# Machine-learning estimates (not first-principles results)

Calculations on Fm-3m SrF2(110) with a R-3m KNdS2(10-14) overlayer with ML-r2SCAN+rVV10 with HSE06 band edges (remark: 4f levels left out) yield a valence band offset ΔE_v (positive if lower in SrF2) of 4.6 eV.
Calculations on Pnma BaCO3(001) on Fm-3m K2Pt(111) with ML-r2SCAN+rVV10 with HSE06 band edges yield a valence band offset ΔE_v (positive if lower in K2Pt) of -2.7 eV.
Calculations on F-43m AlAs(110) with a Pnma NdRhO3(011) overlayer with ML-r2SCAN+rVV10 with HSE06 band edges (remark: 4f levels left out) yield a valence band offset ΔE_v (positive if lower in AlAs) of -0.6 eV.
Calculations on F-43m AlP(110) with a R3m Sb2TeSe2(0001) overlayer with ML-r2SCAN+rVV10 with HSE06 band edges yield a valence band offset ΔE_v (positive if lower in AlP) of 0.8 eV.